Machine-learning estimates for possibly hypothetical materials.

Compound & Space group & Theory & Specific surface energy [J/m^2] \\
\hline
(11$\bar{2}$0)-oriented Al$_{13}$AsP$_{10}$Te$_3$ surface & P3 & ML-r2SCAN+rVV10 & 0.89 \\